Machine-learning estimates, not calculations

## polar orthorhombic HfO₂ in Pca2₁, migration of the As_{Hf}–V_{Hf} pair, 3- charge state
ML-predicted r2SCAN results
migration barrier: 3.1 eV

## 3C-SiC in F-43m, Ge_{Si}–P_{Si} center
ML-HSE06 results
binding energy (isolated defects minus complex) for Ge_{Si}× + P_{Si}• -> (Ge_{Si}–P_{Si})•: -0.01 eV

## α-GaN, Sn_{Ga}–Cᵢ center
ML-estimated HSE06 results
binding energy (isolated defects minus complex) for neutral pair from neutral constituents: 0.86 eV

## β-Si₃N₄ in P6₃/m, Nb_{Si}–V_{Si} center
ML-HSE06 results
remark: shallow levels aren't counted
transition level ε(-3/-4) measured from the VBM: 4.96 eV

## quartz (SiO₂) in P3₂21, Mg_{Si}–V_{Si} center
estimated HSE06 results
binding energy (isolated defects minus complex) for neutral pair from neutral constituents: 3.58 eV

## monoclinic ZrO2 in P21/c, interstitial Co next to interstitial N
ML-HSE06 results
binding energy (isolated defects minus complex) for neutral pair from neutral constituents: 2.31 eV

## bixbyite In2O3 in Ia-3, As on O's site next to Mg on In's site
estimated HSE06 results
binding energy (isolated defects minus complex) for As_{O}× + Mg_{In}′ -> (As_{O}–Mg_{In})′: 0.37 eV

## monoclinic InGaZnO₄ in P2/m, As_{O}–Ti_{Ga} center, ordered arrangement of the alloy atoms
ML-estimated HSE06 results
binding energy (isolated defects minus complex) for As_{O}•• + Ti_{Ga}• -> (As_{O}–Ti_{Ga})•••: -0.51 eV

## wurtzite AlN, La_{Al}–Nb_{Al} center
surrogate HSE06 results
binding energy (isolated defects minus complex) for neutral pair from neutral constituents: 0.33 eV

## diamond-cubic Ge in Fd-3m, Feᵢ diffusion, 3+ charge state
estimated r2SCAN results
migration barrier: 0.61 eV

## zinc-blende InP in F-43m, migration of the Te_{P}–V_{P} pair, 4+ charge state
surrogate r2SCAN results
migration barrier: 2.04 eV

## theta-Al₂O₃, Ag_{Al}–Fe_{Al} center
ML-predicted HSE06 results
remark: shallow levels aren't counted
transition level ε(0/-1) measured from the VBM: 1.42 eV